Surrogate-model predictions for materials that may not exist (not calculations).

[ML-r2SCAN+rVV10 with HSE06 band edges] film of Pm3̄m LiTl (100) on C2/m As₂Te₃ (001) (remark: this method failed a lab check): ΦBn = 0.07 eV
[ML-DFT (r2SCAN)] a-ZrO₂ with a Ni₃Zr overlayer (remark: a learned potential made the glass): work of separation W_sep without relaxation = 2.97 J m-2
[ML-DFT (r2SCAN)] amorphous Fe62Al38 oxide (remark: a learned potential made the glass): static dielectric constant = 12.4
[ML-DFT (r2SCAN)] a-SiO₂ with a crystalline Ir₃Zn overlayer (remark: a learned potential made the glass; this method failed a lab check): gate electrode EWF = 4.91 eV
[ML-r2SCAN with HSE06 band edges] Ca2MgO3 in P-3m1, F on O's site (remark: further charges may be stable): E(+/0) - E_VBM = 5.64 eV
[ML-DFT (r2SCAN)] tetragonal BaMg₄GeSi₂ in P4/mmm, (110) facet: γ_surf = 0.83 J m-2
[ML-r2SCAN+U] tetragonal MnVBr₂F in P4/mmm: heat of formation = -1.65 eV/atom
[ML-DFT (r2SCAN)] monoclinic Sr₃Nb₃InSb₂O₁₅ in C2/c: hole effective mass mp* = 4.9 mₑ
[ML-hybrid DFT (HSE06)] triclinic Si₁₂H₂₆N₆O₈ in P1̄: estimated bandgap energy = 6.29 eV
[an ML model of a dielectric-dependent hybrid + spin-orbit coupling] La0.5Bi0.5ScO3/KTa0.25Nb0.75O3 on LaScO3(001) (remark: this method failed a lab check): conduction band offset of KTa₀.₂₅Nb₀.₇₅O₃ with respect to La₀.₅Bi₀.₅ScO₃ = -1.56 eV
[ML-r2SCAN+rVV10] Zn2CdSe3 in Cmc21, (010) surface: IP = 6.00 eV
[ML-r2SCAN+rVV10] orthorhombic BaCuCl₄ in Cmc2₁: K0 = 29.6 GPa
[ML-hybrid DFT (HSE06)] monoclinic K₄IrO₄ in C2/m, (111̄) facet, from the bulk band edges: IP = 3.15 eV
[ML-DFT (r2SCAN)] rhombohedral Ba₆Ta₅N in R3̄c: heat of formation = 0.00 eV/atom
[ML-r2SCAN+rVV10 with HSE06 band edges] SnSe₂ monolayer on a Ru (0001) electrode (remark: this method failed a lab check): ΦBn = 0.31 eV
[ML-DFT (r2SCAN)] Ti5C4As in P63/mmc: estimated bandgap energy = 0.00 eV